Approximate values from a learned model for real and hypothetical materials (not first-principles results).

amorphous Al11As6Te83
functional: ML-r²SCAN+rVV10
remark: a learned potential made the glass
Young's modulus: 20.2 GPa

Ca2PbCs3F9 in P-3m1
functional: ML-r²SCAN
hole mass: 5.2 m_e

Li2Zn3O4 in C2/c
functional: ML-r²SCAN
electronic permittivity: 3.73

Au3IrY4 in P4/mmm
functional: ML-r²SCAN
plasma frequency: 5.34 eV

Ge–AlAs0.6875Sb0.3125 heterointerface on InP(001)
functional: ML-HSE06 with spin–orbit coupling
remark: this method failed a lab check
electron barrier from the first layer into the second: 0.45 eV

film of rock-salt HoAs(100) on cubic InAs(110), fit 2
functional: ML-r²SCAN+rVV10 with HSE06 band edges
remark: this method failed a lab check; 4f levels left out
electron barrier: -0.28 eV

amorphous silicon-antimony-tellurium (23 at.% Si, 18 at.% Sb and 59 at.% Te)
functional: ML-r²SCAN+rVV10
remark: a learned potential made the glass
formation energy: 0.02 eV/atom

CdAg2SiTe4 in I-42m, V_Cd
functional: ML-r²SCAN+rVV10 with HSE06 band edges
remark: further charges may be stable
transition level above valence band (0/-1): 0.09 eV

AlCuSrTe3 (10-1) in P21/m
functional: ML-r²SCAN+rVV10
surface energy: 0.42 J/m²

Ni2Zn3O2N2 in R-3m
functional: ML-HSE06
static permittivity: 20.0

amorphous Nb0.9Ta0.1O2.5 on InAs
functional: ML-r²SCAN with hybrid band edges
remark: a learned potential made the glass; this method failed a lab check
electron barrier: 2.02 eV

Gd2SBr2 in R-3m
functional: ML-r²SCAN+rVV10
plasma frequency: 2.35 eV

β-Al1.5Ga0.5O3/β-Al0.75Ga1.25O3 on β-Ga2O3(−201)
functional: an ML model of a dielectric-dependent hybrid with spin–orbit coupling
remark: this method failed a lab check
hole barrier from the first layer into the second: -0.25 eV

MgSe2·8H2O in P2/c
functional: ML-r²SCAN
shear modulus: 8.5 GPa

film of orthorhombic W2C(010) on rhombohedral Bi2Te2S(0001)
functional: ML-r²SCAN+rVV10 with HSE06 band edges
remark: this method failed a lab check
electron barrier: -0.65 eV

CaTh3Bi2O9 in P21
functional: ML-r²SCAN
hole mass: 2.17 m_e

amorphous germanium-silicon-tellurium-selenium (12 at.% Ge, 14 at.% Si, 43 at.% Te and 31 at.% Se)
functional: ML-r²SCAN+rVV10
remark: a learned potential made the glass
density: 4.53 g/cm³

SnAuHgRbTe4 in C2, H_i
functional: ML-HSE06
remark: further charges may be stable
transition level above valence band (0/-1): 0.95 eV

InY3O in C2/m
functional: ML-r²SCAN
plasma frequency: 2.02 eV

SrSnS2 in R-3m
functional: ML-r²SCAN
mean lattice thermal conductivity with one isotope of each element at 300 K by the Boltzmann equation in r2SCAN: 1.43 W/(m K)

Gd2W3O12 in P213
functional: ML-r²SCAN
bulk modulus: 37.3 GPa

Ga2MgGeN4 in I-42m, Mg_Ga
functional: ML-r²SCAN with HSE06 band edges
remark: further charges may be stable
transition level above valence band (0/-1): 0.58 eV

amorphous Sn-Ga-Ta-O (cation ratio Sn:Ga:Ta = 70:17:13)
functional: ML-r²SCAN+rVV10
remark: a learned potential made the glass
formation energy: -1.96 eV/atom

amorphous Si21.2Ta13.5O43.8N21.6
functional: ML-r²SCAN
remark: a learned potential made the glass
formation energy: -2.20 eV/atom

amorphous La/Ti-doped Ga2O3 (17 cation % La and 2 cation % Ti)
functional: an ML model of a learned potential
density: 4.68 g/cm³

BaSbF7 in Imma
functional: ML-r²SCAN
remark: without LO-TO splitting
top optical phonon: 662 cm⁻¹

Nb3InO6 in P21
functional: ML-r²SCAN
remark: without LO-TO splitting
top optical phonon: 731 cm⁻¹

Mg3Pd2In9 in Immm
functional: ML-HSE06
estimated band gap: 0.00 eV

Ce2SrO2F4 in I4/mmm
functional: ML-r²SCAN
hole mass: 23.9 m_e

Y3AmZr2N12 in C2/c
functional: ML-r²SCAN
estimated band gap: 0.04 eV

molybdite-structured MoO3(100) with a RuAl(110) overlayer
functional: ML-r²SCAN+rVV10 with HSE06 band edges
electron barrier: 0.34 eV

ScHf3C4 in I4/m, (110) surface
functional: ML-r²SCAN
surface energy: 2.32 J/m²